compound & symmetry & functional & result \\
\hline
Sr3Hf2ZrPbO10 & C2 & ML-r2SCAN shifted to the HSE06 gap & absorption coefficient at 589 nm from direct transitions 0.0 per μm \\
Co8O2(TeO6)(VO4)2 & P21/c, no. 14 & ML-r2SCAN+U & c-axis hole effective mass 8.4 m_e \\
ScPdAs & Cm, no. 8 & ML-r²SCAN & volume per atom 17.8 Å^3/atom \\
NiZnSnSe4 & I-4, no. 82 & ML-r2SCAN+rVV10 & highest longitudinal-optic mode frequency at the Brillouin zone centre 259 1/cm \\
Y3Lu3AsO12 & Fmm2, no. 42 & ML-r2SCAN+rVV10 & modulus of elasticity 162 GPa \\
Hf6Si2Ge & P-62m, no. 189 & ML-r²SCAN & inverse volume compressibility 146 GPa \\
LaPt6Au5 & Immm, no. 71 & ML-r²SCAN & density of states at the Fermi level 0.407 per eV per atom \\
Li2GeBi2I2O11 & Cmc21 & ML-r2SCAN+rVV10 and r2SCAN & maximum longitudinal piezoelectric coefficient d_33* 18.8 pC/N \\